Estimates from a network trained on simulations for real and hypothetical materials (not calculations)

formula  symmetry  functional  estimated E_gap [eV]
K₃Na₃CdCl₈  #166  ML-hybrid DFT (HSE06)  5.60
Mn₅SnO₈  #1  ML-GW (G0W0 from HSE06)  1.68
ordered Al₀.₂₅Ga₀.₇₅Te  #164  ML-DD-r2SCANH with spin-orbit coupling  1.23
Ca2MnFe2F14  Pc  ML-hybrid DFT (HSE06)  4.11
MgRh₂B₂  #104  ML-hybrid DFT (HSE06)  0.00
MoSi₂O₇  #19  ML-hybrid DFT (HSE06)  4.49
TaSCl  #11  ML-hybrid DFT (HSE06)  0.00
YSr₃N₃  #223  ML-hybrid DFT (HSE06)  1.22
GaV₂Te₄  #12  ML-hybrid DFT (HSE06)  0.00
SrCrTeO6  P-31c  ML-hybrid DFT (HSE06)  2.83
Zr₇SnO₁₆  #2  ML-hybrid DFT (HSE06)  5.05
Cu(N₂)(PF₆)  #198  ML-hybrid DFT (HSE06)  5.76